Values estimated by a neural network.

compound, space group, theory, formation energy [eV/atom]
Li(H2S)(SH), C2/m, ML-r²SCAN+rVV10, -0.52
Sr8BiRu7O24, P-1, ML-r²SCAN0, -2.07
Y-Mg-Ir compound Y₄Mg₃Ir₂, No. 10, ML-r²SCAN, -0.50
LaY5Se6, C2/m, ML-r²SCAN, -2.06
Na10Mg5Si3Ge2, P21, ML-r²SCAN, -0.14
La2Te3, Immm, ML-HSE06, -1.78
zinc zirconium sulfide (Zn₃ZrS₅), No. 31, ML-r²SCAN+rVV10, -1.18
NV₃O₁₀, No. 75, ML-r²SCAN+U, -1.71
BiTi₃La₂ICl₂, No. 3, ML-r²SCAN, -1.18
Ca₈GeP₇, No. 189, ML-r²SCAN, -1.25
Lu6TeO12, R-3, ML-r²SCAN+rVV10, -3.43
Rb₂AsOF₅, No. 107, ML-r²SCAN, -2.52